Estimates, from a fitted model

Columns: ML-estimated bandgap [eV]; ML-estimated enthalpy of formation [eV/atom]; ML-estimated melting point [kelvin]
InHS2 (Pa-3) = 2.78, -0.51, 860
Dy3InS6 = 2.07, -1.93, 1600
CsLiTiO3 = 4.21, -2.77, 1300
Y(AlS2)3 = 3.17, -1.62, 1500
Sr0.75Cd0.25S = 3.31, -2.00, 1900
Ba2B2Se5 = 2.67, -1.19, 1100
Sr2Nd4As6GeO19 = 3.75, -2.51, 1400
GdCd3InS6 = 2.31, -1.10, 1400
ScNb(CuO3)2 = 2.38, -2.33, 1800
Ba8Ga2IrO14 = 0.92, -2.61, 1700
trigonal CeAlTeO6 (P-31c) = 3.07, -2.68, 1900
ZnP4 (zinc tetraphosphide) = 1.12, -0.23, 1100
In7.7Bi18.3S38 = 1.29, -0.43, 1100
K4Ga2Si8O21 = 6.65, -2.91, 1400
Tl2Te0.75Se0.25Cl6 = 2.47, -0.84, 710
TiIn25O39 = 3.62, -1.95, 2000